Estimates from a network trained on simulations for materials that may not exist (not calculations).

ML-r2SCAN+SOC gives C17H17N3O2S (P21) a CB spin-splitting coefficient α of 0.0303 eV Å.